Approximate values from a learned model for materials that may not exist (not calculations):

According to ML-r²SCAN+rVV10, a-Se₀.₆₃Sb₀.₂₈Ge₀.₀₉ (remark: a learned potential made the glass) has a formation energy per atom of -0.19 eV atom⁻¹. At the ML-r²SCAN+rVV10 level, P63/mmc Ti2InN(0001) on Cmm2 V2MoO8(010) (remark: this method failed a lab check) shows a work of separation of 5.01 J m⁻². According to ML-r²SCAN, the gadolinium–niobium anti-site defect pair in GdNb₇O₁₉ (P6̄c2, #188) (charge: 0) has a formation energy of a close antisite pair of 1.99 eV. According to ML-r²SCAN, amorphous SiO₂/HfO₂ with a mixed-oxide dipole layer (75% Sr, 25% Te) (remark: a learned potential made the glass; this method failed a lab check; the HfO2 is largely crystalline) has a V_t shift of -1.024 V. At the ML-r²SCAN+rVV10 level, a two-layer CoCl₂ slab (remark: this method failed a lab check) shows a work of separation of 0.207 J m⁻². According to ML-r²SCAN with HSE06 band edges, substitutional Cr on the Bi site in Bi₂CaCdSr (Cmc2₁, #36) (remark: further charges may be stable) has a charge-state transition level (-/0) referenced to the VBM of 0.12 eV. At the ML-r²SCAN+rVV10 level, C₂₈H₃₂O₄S₂ (P2₁, #4) shows an effective mass of holes of 9.7 mₑ. At the ML-r²SCAN+rVV10 with HSE06 band edges level, P4/nmm LaCuOSe(102) on R-3m Ba3Nb2O8(01-12) shows a valence band offset ΔE_v (positive if lower in Ba₃Nb₂O₈) of 3.52 eV. According to ML-HSE06, Bi₄Cl₆Cs₃F₇O (P1, #1) (remark: without LO-TO splitting) has an ω_max(Γ) of 573 cm^-1. At the ML-r²SCAN+rVV10 with HSE06 band edges level, a film of CuAl₂(101) on ferroelectric orthorhombic ZrO₂(100) (remark: this method failed a lab check) shows a Φ_Bn of 0.92 eV. At the ML-r²SCAN+rVV10 level, the dilute limit of Ga doping in elemental bismuth (R3̄m, #166) shows a solution energy referenced to the solute's elemental chemical potential of 0.59 eV. At the ML-r²SCAN+rVV10 with HSE06 band edges level, P-3m1 NiTe2(0001) on P-3m1 CaZn2P2(0001) (remark: this method failed a lab check) shows a Φ_Bn of 1.33 eV. According to ML-HSE06, K3TaO4 (Pnma) has an estimated E_gap of 5.37 eV. At the ML-r²SCAN level, a-Zn₀.₈₃Te₀.₁₇O₁.₁₇ (remark: a learned potential made the glass) shows a static k value of 13.9. At the ML-r²SCAN+rVV10 level, a two-layer ZnGa₂S₄ slab (remark: this method failed a lab check) shows a work of separation of 0.383 J m⁻². At the ML-r²SCAN level, Co₂CrFe (C2/m, #12) shows a plasma frequency ω_p of 3.79 eV. According to ML-r²SCAN, Zr3Rh2Pd5Ag10 (P4/mmm) has an intrinsic resistivity at 300 K of 21.0 μΩ cm. According to ML-r²SCAN, the a-Al₂O₃/Ir₃W interface, interfacial oxygen 2 nm⁻² (remark: a learned potential made the glass) has a work of adhesion W_ad for rigid separation of 1.93 J m⁻². According to ML-HSE06, BaCs₂In₄O₁₄PbTi₂ (P1̄, #2) has an optical permittivity ε_opt of 3.47. At the ML-r²SCAN+U+rVV10 and HSE06 level, Br₅FeRb₃ (I4/mcm, #140) shows a low-frequency dielectric constant of 6.07. At the ML-r²SCAN with HSE06 band edges level, the VCoSi/CdS(0001̄) contact (remark: this method failed a lab check) shows a Φ_Bn of 0.51 eV. At the ML-PBEsol level, ZnNiBe4 (F-43m) shows an intrinsic resistivity at 300 K of 12.8 μΩ cm. At the ML-r²SCAN+rVV10 level, C19H12O2Se (P3) shows an effective mass of holes of 7.8 mₑ. According to ML-r²SCAN+rVV10, NaBiS2 (C2) (remark: without LO-TO splitting) has an ω_max(Γ) of 256 cm^-1.